# Predictions of a model fitted to DFT for possibly hypothetical materials (not simulated directly)

formula  space group  functional  remark  result
diamond(110)/TaSn2 interface  -  ML-r²SCAN with HSE06 band edges  this method failed a lab check  electron barrier 4.26 eV
Cd2CuGaSe4  I-4  ML-r²SCAN  -  electronic permittivity by r2SCAN 8.4
two-layer ZnAsSe3  -  ML-r²SCAN+rVV10  this method failed a lab check  work of separation 0.275 J/m²
Ca0.5Pb0.5HfO3/KNbO3 on SrHf0.5Sn0.5O3(001)  -  an ML model of a dielectric-dependent hybrid + SOC  this method failed a lab check  hole barrier from the first layer into the second 0.68 eV